Estimates, from a fitted model

Columns: ML-estimated bulk modulus [GPa]; ML-estimated enthalpy of formation from the elements [eV atom⁻¹]
KZn4Sb12: 39, -0.14
Ho2Ti2S7: 80, -1.8
Mo3Sb6.6Te0.4: 110, -0.11
Ta0.04Nb0.96C0.964: 300, -0.73
ZrCuGe2: 120, -0.55
Pr3FeAs4O16: 100, -2.4
Eu2Ta2Sb6Pb6O29: 110, -2.0
Sm2CuAl2O7: 160, -3.2
CuSiHgS4: 55, -0.53
Dy5Re3C8: 180, -0.48
SeC6O6 (Pnma): 10, -0.51
Ca0.2Sr0.8Cu3O4: 76, -1.4
Tl3MnCl5: 22, -1.2
fluorine: 4.0, -0.22
BaCsF3 (Pm-3m): 37, -3.6
AlSiW: 190, -0.30